Within ML-r2SCAN+rVV10 with HSE06 band edges, I-42d AgAlSe2(110) on Pca21 ZrO2(100) is found to have a VBO (AgAlSe2 relative to ZrO2) of 2.86 eV.
Within ML-r2SCAN with HSE06 band edges, a Li-site vacancy in AsLi3Se4 (space group I-42m) (under the most favorable growth conditions for the defect) (remark: further charges may be stable) is found to have a midgap formation energy of 0.68 eV.
Pa-3 PtAs2(100) on I-42d CuGaSe2(101) was studied in ML-r2SCAN+rVV10 with HSE06 band edges, where its VBO (PtAs2 relative to CuGaSe2) equals 0.23 eV.
Within ML-r2SCAN with HSE06 band edges, N on O's site in ScAlTeO6 (space group P-31c) (in the growth that favours it most) (remark: further charges may be stable) is found to have a midgap formation energy of 4.30 eV.
Within ML-r2SCAN with HSE06 band edges, As on Li's site in NaLiAs2S4 (space group C222) (in the growth that favours it most) (remark: further charges may be stable) is found to have a midgap formation energy of 1.04 eV.
Within ML-r²SCAN, Ti3SnO8 (space group P-421m) is found to have an ε∞ (r2SCAN) of 5.95.
A neutral Si-site vacancy in Pd3Si (space group C2/m) (μ_Si at the Si-rich limit) was studied in ML-PBEsol, where its formation energy E_f equals 2.95 eV.
Within ML-r²SCAN, Au27Li26Y (space group Pm-3m) is found to have a shear modulus of 20.7 GPa.
the Zn0.1875Mg0.8125Se0.9375Te0.0625/CdSTe (Te fraction 0.1875) heterojunction on a (001) InP substrate was studied in ML-HSE06 with spin–orbit coupling (remark: this method failed a lab check), where its VBO (Zn0.1875Mg0.8125Se0.9375Te0.0625 relative to CdS0.8125Te0.1875) equals -0.45 eV.
Within ML-r2SCAN+rVV10, a neutral Zn vacancy in ZnSnAs2 (space group I-42d) (Zn-rich) is found to have a formation energy E_f of 2.30 eV.
The (100) surface of AlPdSn (space group Pnma) was studied in ML-r²SCAN, where its surface formation energy equals 0.90 J/m².
AsTiY(112) surface (space group P4/nmm) was studied in ML-r²SCAN, where its workfunction equals 3.35 eV.
Mg2Te3Zn(33-1) surface (space group Cc) was studied in ML-r2SCAN+rVV10, where its surface formation energy equals 0.45 J/m².
Within ML-HSE06, At3CuSnY2 (space group P-3m1) is found to have an estimated band gap of 0.46 eV.
Cr on the Sc site in MnSc2Se4 (space group Fd-3m) was studied in ML-HSE06 (remark: further charges may be stable), where its (0/-) CTL above the VBM equals 1.28 eV.
F24Ni4Pb7Zn (space group P-3m1) was studied in ML-r2SCAN+U, where its mh equals 9.4 m₀.
BaO4PbSr (space group I4/mmm) was studied in ML-r²SCAN, where its mh equals 1.54 m₀.
N on O's site in MgSn(BO3)2 (space group R-3) was studied in ML-DD-RSH-CAM (remark: further charges may be stable), where its (0/-) CTL above the VBM equals 4.87 eV.
Within ML-r²SCAN, amorphous hafnium yttrium magnesium oxide (Y/(Hf+Y+Mg) = 0.13, Mg/(Hf+Y+Mg) = 0.05) (remark: a learned potential made the glass) is found to have a static dielectric constant ε0 of 19.0.
Within ML-r²SCAN, Co6NiPt (space group Fm-3m) is found to have a bulk modulus of 214 GPa.
Within ML-r²SCAN, nickel containing dissolved potassium at 900 kelvin is found to have a free energy change per solute atom on segregation from the bulk to grain boundaries of -1.96 eV.
amorphous SiHfAlOx (Si:Hf:Al = 46:32:22) was studied in ML-r2SCAN with HSE06's shift (remark: a learned potential made the glass; this method failed a lab check), where its estimated Eg (Tauc) equals 6.08 eV.
Within ML-r2SCAN+rVV10, CoSi2(111)/Ag2BaGeS4(001) (remark: this method failed a lab check) is found to have a W_sep of 0.88 J/m².
Within ML-r²SCAN, ScB12 on CdS(0001) is found to have an interfacial energy σ of 0.90 J/m².
Co3Hf4Nb3Re2(02-21) surface (space group R-3m) was studied in ML-r²SCAN, where its surface formation energy equals 2.76 J/m².
amorphous BSiAlOx (B:Si:Al = 74:16:10) was studied in ML-r2SCAN+rVV10 (remark: a learned potential made the glass), where its density ρ equals 2.05 g cm⁻³.
As2P3Sc6Te (space group P4/mmm) was studied in ML-r²SCAN, where its bulk modulus equals 93 GPa.
Ni8Sc5Yb3 (space group Pm-3m) was studied in ML-r²SCAN, where its estimated band gap equals 0.00 eV.
phosphorus(III) oxide (space group C2) was studied in ML-r2SCAN+rVV10, where its conduction-band effective mass equals 1.18 m₀.
A neutral O-site vacancy in As2O7Si (space group P21) (μ_O at the O-rich limit) was studied in ML-r²SCAN, where its formation energy E_f equals 1.86 eV.
Within ML-r²SCAN, HfZr2Ni4Bi4 (space group I-42m) is found to have a mh of 0.66 m₀.
Within ML-r²SCAN, the (11-22) surface of Hf5Bi3 (space group P63/mcm) is found to have a workfunction of 3.80 eV.